Output of a DFT surrogate for possibly hypothetical materials (not first-principles results)

ML-PBEsol+U, on the structure from r2SCAN+U gives Mn4Sr3RaO12 (No. 229) a high-frequency relative permittivity of 12.0.